A fitted model's guesses for known or invented materials

ML-r2SCAN+rVV10 predicts that amorphous Al51H26Fe14N9 at 2.484 g/cm³ (remark: a learned potential made the glass) has an elastic modulus of 151 GPa.
ML-DFT-r2SCAN predicts that N$_{22}$Sn$_{12}$Ti$_{66}$ glass (remark: a learned potential made the glass; the modulus is about 15% above a fully relaxed glass's) has an elastic modulus of 139 GPa.
ML-r2SCAN+rVV10 gives In$_{0.79}$Sn$_{0.18}$Zn$_{0.03}$O$_{1.575}$ glass (remark: a learned potential made the glass) an elastic modulus of 112 GPa.
ML-r2SCAN+rVV10 gives Si$_{0.64}$Ga$_{0.36}$O$_{1.82}$ glass (remark: a learned potential made the glass) an elastic modulus of 64 GPa.
ML-r2SCAN+rVV10 predicts that Pb$_{0.55}$Ti$_{0.45}$O$_{1.45}$ glass (remark: a learned potential made the glass) has an elastic modulus of 47.4 GPa.
ML-r2SCAN+rVV10 gives La$_{0.42}$Te$_{0.42}$Y$_{0.16}$O$_{1.71}$ glass (remark: a learned potential made the glass) an elastic modulus of 57 GPa.
ML-r2SCAN+rVV10 gives Al$_{0.56}$B$_{0.25}$Sc$_{0.1}$Si$_{0.09}$O$_{1.545}$ glass (remark: a learned potential made the glass) an elastic modulus of 110 GPa.
ML-DFT-r2SCAN predicts that B$_{16}$Co$_{35}$Fe$_{34}$Nb$_{15}$ glass (remark: a learned potential made the glass; the modulus is about 15% above a fully relaxed glass's) has an elastic modulus of 167 GPa.
ML-r2SCAN+rVV10 gives Ag$_{12}$As$_{37}$S$_{51}$ glass (remark: a learned potential made the glass) an elastic modulus of 24.7 GPa.
ML-r2SCAN+rVV10 gives Ge$_{6}$S$_{26}$Te$_{68}$ glass (remark: a learned potential made the glass) an elastic modulus of 18.3 GPa.
ML-r2SCAN+rVV10 predicts that amorphous As21Ga19Te60 (remark: a learned potential made the glass) has an elastic modulus of 22.7 GPa.
ML-r2SCAN+rVV10 gives Hf$_{0.78}$Sc$_{0.22}$O$_{1.89}$ glass (remark: a learned potential made the glass) an elastic modulus of 148 GPa.
ML-r2SCAN+rVV10 gives Ge$_{29}$In$_{19}$Sb$_{36}$Si$_{16}$ glass (remark: a learned potential made the glass) an elastic modulus of 51.3 GPa.
ML-r2SCAN+rVV10 predicts that Hf$_{0.44}$Sc$_{0.36}$Al$_{0.2}$O$_{1.72}$ glass (remark: a learned potential made the glass) has an elastic modulus of 146 GPa.
ML-r2SCAN+rVV10 gives Si$_{0.74}$Ba$_{0.23}$Zr$_{0.03}$O$_{1.77}$ glass (remark: a learned potential made the glass) an elastic modulus of 57 GPa.
ML-DFT-r2SCAN predicts that B$_{21}$P$_{20}$Sr$_{49}$Ta$_{10}$ glass (remark: a learned potential made the glass; the modulus is about 15% above a fully relaxed glass's) has an elastic modulus of 31.4 GPa.
ML-r2SCAN+rVV10 predicts that B$_{0.54}$Ge$_{0.29}$Ti$_{0.17}$O$_{1.73}$ glass (remark: a learned potential made the glass) has an elastic modulus of 39.7 GPa.
ML-r2SCAN+rVV10 gives amorphous Al50Mo33Si17 oxide (remark: a learned potential made the glass) an elastic modulus of 77 GPa.
ML-r2SCAN+rVV10 gives Si$_{0.54}$Al$_{0.22}$Y$_{0.17}$B$_{0.07}$O$_{x}$N$_{y}$ glass (N/(N+O) = 0.45) (remark: a learned potential made the glass) an elastic modulus of 141 GPa.
ML-r2SCAN+rVV10 predicts that Al$_{0.48}$Ca$_{0.36}$P$_{0.16}$O$_{1.48}$ glass (remark: a learned potential made the glass) has an elastic modulus of 85 GPa.
ML-r2SCAN+rVV10 gives Ga$_{4}$Se$_{81}$Sr$_{15}$ glass (remark: a learned potential made the glass) an elastic modulus of 18.4 GPa.
ML-r2SCAN+rVV10 predicts that amorphous Hf62Ca23Si15 oxide (remark: a learned potential made the glass) has an elastic modulus of 114 GPa.
ML-DFT-r2SCAN predicts that B$_{8}$Co$_{6}$Fe$_{86}$ glass (remark: a learned potential made the glass; the modulus is about 15% above a fully relaxed glass's) has an elastic modulus of 153 GPa.
ML-r2SCAN+rVV10 predicts that Si$_{0.63}$Na$_{0.15}$Zn$_{0.14}$Mg$_{0.08}$O$_{1.555}$ glass (remark: a learned potential made the glass) has an elastic modulus of 62 GPa.